Formula, Space group, Case, Method, Result
ScY₄Ge₅, I4/mmm, -, ML-r²SCAN, resistivity times mean free path along best axis 17.5 ×10⁻¹⁶ Ω m²
GaPdCoHf, F4̄3m, -, ML-r²SCAN, Curie Weiss temperature 41 K
Al₃Zn₈SiAu₂₄, Pmm2, -, ML-r²SCAN, interband ε2 (1 eV) 47.4
TiBa₂Te₂Se₂, P2₁/m, -, ML-r2SCAN+rVV10, transverse sound speed 1.64 km/s
MnP₃, Imm2, -, ML-r²SCAN, predicted band gap with spin-orbit coupling 0.01 eV
C10H12F2PdO6, C2/c, -, ML-r2SCAN+rVV10, Poisson ratio 0.312
MgZr3Ir2, P4/mmm, -, ML-r²SCAN, volume 19.3 Å³ per atom
BiGe₄Te₅, R3̄m, -, ML-r2SCAN+rVV10, predicted band gap with spin-orbit coupling 0.00 eV
Ga₃Al₃Ba₄Ge₄, Pmmn, -, ML-r²SCAN, hydrostatic bulk modulus 47 GPa
YRh3Zn2, P6/mmm, -, ML-r²SCAN, permittivity at 633 nm (ε2) 18.3
CdTa₃, P4/nmm, -, ML-r²SCAN, highest phonon frequency 198 cm-1
UAlNaO₅, C2/c, -, ML-r2SCANh, magnetic moment 0.000 μB per atom
Gd₂GeI₂, P3̄m1, -, ML-r2SCAN+rVV10, electron density of states mass 1.13 m_e
SnLi₂BaSeS₃, P1, at 300 kelvin, ML-r2SCAN+rVV10, lattice thermal diffusivity 1.02 mm²/s
Ga₅RhZr₃, P6̄2m, -, ML-r²SCAN, states at Fermi level 0.354 per eV per atom
YLiBr₄, P2/m, -, ML-r2SCAN+rVV10 shifted to the HSE06 gap, direct absorption at 589 nm 0.0 per μm